Surrogate-model predictions

At the ML-HSE06 level, the Na-P pair (Na_Al–P_Al) in theta-Al2O3 shows an association energy (> 0 is attractive) for neutral pair from neutral constituents of 8.33 eV. At the estimated HSE06 level, Be on C's site next to S on Si's site in 4H-SiC (P63mc) shows an association energy (> 0 is attractive) for Be_C (q = 0) + S_Si (q = +2) -> (Be_C-S_Si) (q = +2) of 1.92 eV.